Machine-learning estimates, not calculations

| Compound | Functional | Remark | Result |
|---|---|---|---|
| ScPt3(110)/Ru2B3(10-11) stack | estimated r²SCAN+rVV10 | - | work of separation per unit area 4.25 J m-2 |
| Ir(001) on Si-ended CoSi(111) (FeSi structure) | estimated r²SCAN+rVV10 | this method has passed no lab check, and failed one on pairs that react | interface separation energy 5.02 J m-2 |
| Ti2Se(010)/BAs(111)B stack | estimated r²SCAN+rVV10 | this method failed a lab check: work of separation | work of separation per unit area 2.54 J m-2 |
| ZnSnP2(100)/SrSnO3(010) stack | estimated r²SCAN+rVV10 | - | work of separation per unit area 1.01 J m-2 |
| Pnma Ni2Si(100) on P4/nmm Ba2OTe(001) | estimated r²SCAN+rVV10 | this method failed a lab check: work of separation | work of separation per unit area 1.26 J m-2 |
| RbCl(100)/MgF2(100) stack | estimated r²SCAN+rVV10 | - | work of separation per unit area 0.37 J m-2 |
| ScSb(100)/Ta(111) stack | estimated r²SCAN+rVV10 | - | work of separation per unit area 2.33 J m-2 |
| Ce(001)/SrO(110) (rock salt structure) | estimated r²SCAN+rVV10 | this method failed a lab check: a work of adhesion's change between two substrates | interface separation energy 1.78 J m-2 |
| I4/mmm WSi2(101) on Fm-3m Ir(111) | estimated r²SCAN+rVV10 | - | work of separation per unit area 4.67 J m-2 |
| Zr(0001) on TiSi(001) (FeB structure) | estimated r²SCAN+rVV10 | this method has passed no lab check, and failed one on pairs that react | interface separation energy 3.38 J m-2 |
| Ca(001)/Sc-terminated ScB2(0001) (aluminium diboride structure) | estimated r²SCAN+rVV10 | this method has passed no lab check, and failed one on pairs that react | interface separation energy 1.5 J m-2 |
| Tl(0001) on La2O3(0001) (A-type sesquioxide structure) | estimated r²SCAN+rVV10 | this method failed a lab check: a work of adhesion's change between two substrates | interface separation energy 0.46 J m-2 |
| Sb(0001)/BaNb2O6(010) stack | estimated r²SCAN+rVV10 | this method failed a lab check: work of separation | work of separation per unit area 0.31 J m-2 |
| Fm-3m Al(111) on I4/mcm Nb5Ge3(110) | estimated r²SCAN+rVV10 | - | work of separation per unit area 3.34 J m-2 |
| hexagonal MoTe2(0001)/KAuO2(010) stack | estimated r²SCAN+rVV10 | - | work of separation per unit area 0.19 J m-2 |
| Au(111)/YScO3(001) stack | estimated r²SCAN+rVV10 | this method failed a lab check: work of separation | work of separation per unit area 1.09 J m-2 |
| ScPO4(100)/SrZnO2(001) stack | estimated r²SCAN+rVV10 | - | work of separation per unit area 1.97 J m-2 |
| P4/mmm MnGa(001) on Cmc21 BaZnF4(010) | estimated r²SCAN+rVV10 | this method failed a lab check: work of separation | work of separation per unit area 0.68 J m-2 |
| Li3P(10-10)/Rb2HgO2(101) stack | estimated r²SCAN+rVV10 | - | work of separation per unit area 0.73 J m-2 |
| IrGe(001)/YB4(100) stack | estimated r²SCAN+rVV10 | - | work of separation per unit area 2.67 J m-2 |
| Fd-3m NdMg2(100) on Pnma TiB(001) | estimated r²SCAN+rVV10 | - | work of separation per unit area 3.52 J m-2 |
| FePt(001)/Co2MnSn(110) stack | estimated r²SCAN+rVV10 | - | work of separation per unit area 4.42 J m-2 |
| ZrOS(100)/SrTiO3(100) stack | estimated r²SCAN+rVV10 | - | work of separation per unit area 2.4 J m-2 |
| Fm-3m CaF2(110) on Pnma Ca3SiO(001) | estimated r²SCAN+rVV10 | - | work of separation per unit area 1.26 J m-2 |
| Sc(0001)/MoB(110) (α-MoB structure) | estimated r²SCAN+rVV10 | this method has passed no lab check, and failed one on pairs that react | interface separation energy 4.04 J m-2 |
| Ba2Nb5O9(001)/YAg(100) stack | estimated r²SCAN+rVV10 | - | work of separation per unit area 2.24 J m-2 |
| Bi2TeO6(110)/CuGaO2(01-12) stack | estimated r²SCAN+rVV10 | - | work of separation per unit area 0.95 J m-2 |
| W5Si3(110)/Nb(110) stack | estimated r²SCAN+rVV10 | - | work of separation per unit area 4.73 J m-2 |
| Mo3Al2C(110)/ScAlO3(100) stack | estimated r²SCAN+rVV10 | this method failed a lab check: work of separation | work of separation per unit area 1.98 J m-2 |
| Tb(10-10)/Li(110) stack | estimated r²SCAN+rVV10 | - | work of separation per unit area 1.37 J m-2 |
| RuAl(100)/SrS2(112) stack | estimated r²SCAN+rVV10 | this method failed a lab check: work of separation | work of separation per unit area 3.19 J m-2 |
| Ru(10-10)/NiAs(10-11) stack | estimated r²SCAN+rVV10 | - | work of separation per unit area 3.8 J m-2 |